Machine-learning estimates, not calculations

3C-SiC, Pt_C-S_Si complex
functional: surrogate HSE06
remark: shallow levels aren't counted
E(+3/+2) − E_VBM: 0.02 eV

baddeleyite-type HfO2, first-neighbour pair formed by Ba substituting for Hf and a single Fe atom replacing Hf
functional: estimated HSE06
binding energy (positive if they attract) (Ba_Hf(0) + Fe_Hf(0) → Ba_Hf–Fe_Hf(0)): 1.2 eV

α-Al2O3 (space group R-3c), Ge on the Al sublattice directly beside one Sb atom in place of a host Al atom
functional: ML-estimated HSE06
binding energy (positive if they attract) (Ge_Al(+1) + Sb_Al(0) → Ge_Al–Sb_Al(+1)): 0.25 eV

monoclinic ZrO2, 1NN complex of a vacancy left by a missing Zr atom with C at an interstitial site
functional: ML-HSE06
binding energy (positive if they attract) (between neutral defects): 9.54 eV